Machine-learning estimates, not calculations

estimated HSE06 gives Ti_int^+1 in SiC (4H) an energy barrier for diffusion (excluding formation) of 3.08 eV.

estimated r2SCAN predicts that As on the O site paired with a O vacancy carrying total charge -1 in θ-Al2O3 has a rate-limiting migration barrier of 4.2 eV.

surrogate r2SCAN gives interstitial Fe in charge state +3 in Cu2O (cuprite) a migration enthalpy of 0.67 eV.